Machine-learning estimates, not calculations

I41/amd Sn(110) on I41md NbP(101)
functional: estimated r2SCAN+rVV10
work of separation W_sep: 1.94 J m-2

P4/mmm PdHg(110) on Cmcm YSi(111)
functional: estimated r2SCAN+rVV10
work of separation W_sep: 2.11 J m-2

cubic C(100) with a cubic InP(100) overlayer
functional: estimated r2SCAN+rVV10
work of separation W_sep: 3.73 J m-2

Fm-3m PbS(100) on Pnnm RuAs2(010)
functional: estimated r2SCAN+rVV10
work of separation W_sep: 0.76 J m-2

trigonal Tm₂O₂S(0001) with a cubic NdB₆(111) overlayer
functional: estimated r2SCAN+rVV10
remark: this method failed a lab check: work of separation
work of separation W_sep: 1.48 J m-2

cubic SrF₂(111) with an A15 Nb₃Te(111) overlayer
functional: estimated r2SCAN+rVV10
remark: this method failed a lab check: work of separation
work of separation W_sep: 1.35 J m-2

β-Ba₂TiO₄(010) with an orthorhombic Zn₂SnO₄(101) [spinel (111)] overlayer
functional: estimated r2SCAN+rVV10
work of separation W_sep: 1.75 J m-2

cubic Laves phase PrPt₂(111) with an AlB2-type YSi₂(101̄0) overlayer
functional: estimated r2SCAN+rVV10
work of separation W_sep: 3.1 J m-2

cubic LaSe(100) with a tetragonal NbAs(101) overlayer
functional: estimated r2SCAN+rVV10
work of separation W_sep: 2.06 J m-2

Cmcm YGe(111) on Im-3m Na(110)
functional: estimated r2SCAN+rVV10
work of separation W_sep: 0.84 J m-2

trigonal BaMg₂Bi₂(0001) with a CsCl-type SmRh(111) overlayer
functional: estimated r2SCAN+rVV10
remark: this method failed a lab check: work of separation
work of separation W_sep: 2.04 J m-2

P63/mmc Ti(10-11) on Cmc21 Al4CO4(010)
functional: estimated r2SCAN+rVV10
remark: this method failed a lab check: work of separation
work of separation W_sep: 1.98 J m-2

P63/mmc Mo2GaC(0001) on P42/mnm RuO2(101)
functional: estimated r2SCAN+rVV10
work of separation W_sep: 4.48 J m-2

tetragonal CdSnP₂(100) with a cubic CdS(100) overlayer
functional: estimated r2SCAN+rVV10
work of separation W_sep: 1.76 J m-2

L12 HfIr₃(100) with a tetragonal MnIr(101) overlayer
functional: estimated r2SCAN+rVV10
work of separation W_sep: 5.26 J m-2

Ta(110) coating on Ca-terminated CaTiO₃(010)
functional: estimated r2SCAN+rVV10
remark: this method failed a lab check: a work of adhesion's change between two substrates
work of separation W_sep: 1.69 J m-2